# A fitted model's guesses (not first-principles results)

## amorphous SiO2/CrLa interface
ML-r2SCAN meta-GGA results
remark: a learned potential made the glass
unrelaxed work of separation: 2.49 J/m²

## amorphous ZrO2/HfIn interface
ML-r2SCAN meta-GGA results
remark: a learned potential made the glass
unrelaxed work of separation: 2.09 J/m²

## amorphous ZrO2/crystalline Ta3Zn interface, with 4.5 interfacial O atoms per nm²
ML-r2SCAN meta-GGA results
remark: a learned potential made the glass
unrelaxed work of separation: 3.52 J/m²

## amorphous Al2O3/crystalline W3MoC4 interface
ML-r2SCAN meta-GGA results
remark: a learned potential made the glass
unrelaxed work of separation: 1.04 J/m²

## amorphous SiO2/Ti3Ta interface
ML-r2SCAN meta-GGA results
remark: a learned potential made the glass
unrelaxed work of separation: 3.40 J/m²

## amorphous HfSiO4/AuBa interface
ML-r2SCAN meta-GGA results
remark: a learned potential made the glass
unrelaxed work of separation: 1.79 J/m²

## amorphous SiO2/Cr3Hf interface
ML-r2SCAN meta-GGA results
remark: a learned potential made the glass
unrelaxed work of separation: 2.38 J/m²

## amorphous HfSiO4/crystalline Hf3AlC4 interface
ML-r2SCAN meta-GGA results
remark: a learned potential made the glass
unrelaxed work of separation: 2.31 J/m²

## amorphous Al2O3/PdTa interface
ML-r2SCAN meta-GGA results
remark: a learned potential made the glass
unrelaxed work of separation: 1.78 J/m²

## amorphous Al2O3/largely disordered Sc3Os interface, with 4.5 interfacial O atoms per nm²
ML-r2SCAN meta-GGA results
remark: a learned potential made the glass
unrelaxed work of separation: 3.73 J/m²

## amorphous ZrO2/largely disordered BeHf interface
ML-r2SCAN meta-GGA results
remark: a learned potential made the glass
unrelaxed work of separation: 4.60 J/m²

## AlSr on amorphous SiO2
ML-r2SCAN meta-GGA results
remark: a learned potential made the glass
unrelaxed work of separation: 2.20 J/m²

## largely disordered PdTi on amorphous Al2O3 with 7 O/nm² between them
ML-r2SCAN meta-GGA results
remark: a learned potential made the glass
unrelaxed work of separation: 3.30 J/m²

## crystalline TiZrN2 on amorphous Al2O3
ML-r2SCAN meta-GGA results
remark: a learned potential made the glass
unrelaxed work of separation: 1.57 J/m²

## La3Ir on amorphous HfSiO4
ML-r2SCAN meta-GGA results
remark: a learned potential made the glass
unrelaxed work of separation: 2.45 J/m²

## amorphous ZrO2/LuBa3 interface
ML-r2SCAN meta-GGA results
remark: a learned potential made the glass
unrelaxed work of separation: 3.31 J/m²

## amorphous ZrO2/Zr3Sr interface
ML-r2SCAN meta-GGA results
remark: a learned potential made the glass
unrelaxed work of separation: 3.17 J/m²

## amorphous ZrO2/crystalline Ti3AlC4 interface, with 2 interfacial O atoms per nm²
ML-r2SCAN meta-GGA results
remark: a learned potential made the glass
unrelaxed work of separation: 4.38 J/m²

## crystalline CrW on amorphous ZrO2 with 7 O/nm² between them
ML-r2SCAN meta-GGA results
remark: a learned potential made the glass
unrelaxed work of separation: 2.67 J/m²

## amorphous Al2O3/Ba3Ag interface
ML-r2SCAN meta-GGA results
remark: a learned potential made the glass
unrelaxed work of separation: 2.28 J/m²

## amorphous HfO2/crystalline Ru3Ni interface, with 4.5 interfacial O atoms per nm²
ML-r2SCAN meta-GGA results
remark: a learned potential made the glass
unrelaxed work of separation: 1.84 J/m²

## amorphous Al2O3/largely disordered Hf3Cu interface, with 4.5 interfacial O atoms per nm²
ML-r2SCAN meta-GGA results
remark: a learned potential made the glass
unrelaxed work of separation: 3.28 J/m²

## amorphous HfO2/crystalline WZrN2 interface, with 4.5 interfacial O atoms per nm²
ML-r2SCAN meta-GGA results
remark: a learned potential made the glass
unrelaxed work of separation: 4.59 J/m²

## amorphous HfSiO4/Pt3Ir interface
ML-r2SCAN meta-GGA results
remark: a learned potential made the glass
unrelaxed work of separation: 0.75 J/m²

## amorphous ZrO2/crystalline Ni3Al interface
ML-r2SCAN meta-GGA results
remark: a learned potential made the glass
unrelaxed work of separation: 1.83 J/m²

## crystalline Pt3ZrN4 on amorphous HfO2
ML-r2SCAN meta-GGA results
remark: a learned potential made the glass
unrelaxed work of separation: 2.02 J/m²

## amorphous HfO2/crystalline TiWC2 interface, with 4.5 interfacial O atoms per nm²
ML-r2SCAN meta-GGA results
remark: a learned potential made the glass
unrelaxed work of separation: 3.16 J/m²

## amorphous ZrO2/Ni3Sr interface
ML-r2SCAN meta-GGA results
remark: a learned potential made the glass
unrelaxed work of separation: 2.29 J/m²

## amorphous HfSiO4/crystalline Al3Mo interface, with 7 interfacial O atoms per nm²
ML-r2SCAN meta-GGA results
remark: a learned potential made the glass
unrelaxed work of separation: 1.63 J/m²

## Co3Ag on amorphous ZrO2
ML-r2SCAN meta-GGA results
remark: a learned potential made the glass
unrelaxed work of separation: 0.81 J/m²

## amorphous HfO2/AgSc interface
ML-r2SCAN meta-GGA results
remark: a learned potential made the glass
unrelaxed work of separation: 3.36 J/m²

## amorphous HfSiO4/crystalline MoTaC2 interface, with 7 interfacial O atoms per nm²
ML-r2SCAN meta-GGA results
remark: a learned potential made the glass
unrelaxed work of separation: 1.31 J/m²